Surrogate-model predictions

We ran ML-predicted DFT-HSE06 on Mg on Si's site next to interstitial Na in α-quartz SiO2 (space group P3221) and found that its pairing energy (Fermi energy at the conduction band edge, > 0 is attractive) is 0.59 eV. We ran ML-predicted DFT-HSE06 on the N<sub>Ge</sub>–Co<sub>i</sub> complex in diamond-cubic Ge (space group Fd-3m) and found that its pairing energy (Fermi energy at the conduction band edge, > 0 is attractive) is 1.14 eV.